Machine-learning estimates for known or invented materials:

| Crystal | Method | Remark | Threshold shift [V] |
|---|---|---|---|
| SiO₂/HfO₂ (amorphous, oxide dipole layer with Bi/Hg = 75/25) | ML-r²SCAN | a learned potential made the glass; this method failed a lab check; the HfO2 is largely crystalline | -0.79 |
| SiO₂/HfO₂ (amorphous, oxide dipole layer with Ce/Ho = 50/50) | ML-r²SCAN | a learned potential made the glass; this method failed a lab check; the HfO2 is largely crystalline | -0.42 |
| SiO₂/HfO₂ (amorphous, oxide dipole layer with Po/Sr = 75/25) | ML-r²SCAN | a learned potential made the glass; this method failed a lab check; the HfO2 is largely crystalline | -0.94 |
| SiO₂/HfO₂ (amorphous, oxide dipole layer with Y/Gd = 75/25) | ML-r²SCAN | a learned potential made the glass; this method failed a lab check; the HfO2 is largely crystalline | -0.41 |
| amorphous SiO₂/HfO₂ with a dipole layer of Cs oxide (3.6×10¹⁴ cations/cm²) | ML-r²SCAN | a learned potential made the glass; this method failed a lab check; the HfO2 is largely crystalline | -2.19 |
| amorphous SiO2/HfO2 with an oxide layer of 75% Ta and 25% La | ML-r²SCAN | a learned potential made the glass; this method failed a lab check; the HfO2 is largely crystalline | -0.26 |
| SiO₂/HfO₂ (amorphous, oxide dipole layer with Po/Ho = 75/25) | ML-r²SCAN | a learned potential made the glass; this method failed a lab check; the HfO2 is largely crystalline | -0.78 |
| SiO₂/HfO₂ (amorphous, oxide dipole layer with Ga/Tm = 50/50) | ML-r²SCAN | a learned potential made the glass; this method failed a lab check; the HfO2 is largely crystalline | -0.08 |
| SiO₂/HfO₂ (amorphous, oxide dipole layer with Ba/Mo = 50/50) | ML-r²SCAN | a learned potential made the glass; this method failed a lab check; the HfO2 is largely crystalline | -0.85 |
| amorphous SiO2/HfO2 with an oxide layer of 75% Th and 25% Ca | ML-r²SCAN | a learned potential made the glass; this method failed a lab check; the HfO2 is largely crystalline | -0.54 |
| SiO₂/HfO₂ (amorphous, oxide dipole layer with Y/In = 75/25) | ML-r²SCAN | a learned potential made the glass; this method failed a lab check; the HfO2 is largely crystalline | -0.33 |
| SiO₂/HfO₂ (amorphous, oxide dipole layer with Tb/Ba = 75/25) | ML-r²SCAN | a learned potential made the glass; this method failed a lab check; the HfO2 is largely crystalline | -0.72 |
| amorphous SiO₂/HfO₂ with a dipole layer of Ag oxide (10.9×10¹⁴ cations/cm²) | ML-r²SCAN | a learned potential made the glass; this method failed a lab check; the HfO2 is largely crystalline | -0.95 |
| SiO₂/HfO₂ (amorphous, oxide dipole layer with Li/Pa = 50/50) | ML-r²SCAN | a learned potential made the glass; this method failed a lab check; the HfO2 is largely crystalline | -0.59 |
| SiO₂/HfO₂ (amorphous, oxide dipole layer with U/Po = 75/25) | ML-r²SCAN | a learned potential made the glass; this method failed a lab check; the HfO2 is largely crystalline | -0.52 |
| SiO₂/HfO₂ (amorphous, oxide dipole layer with Nb/Ta = 50/50) | ML-r²SCAN | a learned potential made the glass; this method failed a lab check; the HfO2 is largely crystalline | -0.22 |
| amorphous SiO₂/HfO₂ with a dipole layer of Sm oxide (3.6×10¹⁴ cations/cm²) | ML-r²SCAN | a learned potential made the glass; this method failed a lab check; the HfO2 is largely crystalline | -0.49 |
| amorphous SiO2/HfO2 with an oxide layer of 75% Pb and 25% Y | ML-r²SCAN | a learned potential made the glass; this method failed a lab check; the HfO2 is largely crystalline | -0.80 |
| SiO₂/HfO₂ (amorphous, oxide dipole layer with Nb/Tc = 75/25) | ML-r²SCAN | a learned potential made the glass; this method failed a lab check; the HfO2 is largely crystalline | -0.29 |
| amorphous SiO2/HfO2 with an oxide layer of 75% Po and 25% V | ML-r²SCAN | a learned potential made the glass; this method failed a lab check; the HfO2 is largely crystalline | -0.86 |
| SiO₂/HfO₂ (amorphous, oxide dipole layer with Po/Mo = 75/25) | ML-r²SCAN | a learned potential made the glass; this method failed a lab check; the HfO2 is largely crystalline | -0.86 |
| SiO₂/HfO₂ (amorphous, oxide dipole layer with Ta/Ce = 50/50) | ML-r²SCAN | a learned potential made the glass; this method failed a lab check; the HfO2 is largely crystalline | -0.43 |
| a-SiO₂/a-HfO₂ interface with InO_x interlayer | ML-r²SCAN | a learned potential made the glass; this method failed a lab check; the HfO2 is largely crystalline | -0.17 |
| a-SiO₂/a-HfO₂ interface with VO_x interlayer | ML-r²SCAN | a learned potential made the glass; this method failed a lab check; the HfO2 is largely crystalline | -0.23 |